Estimated by a model fitted to DFT

Crystal	Method	Remark	Work of separation [J/m²]
CoSi (110) deposited on LiBr (110)	surrogate r2SCAN+rVV10	this method failed a lab check: work of separation	0.3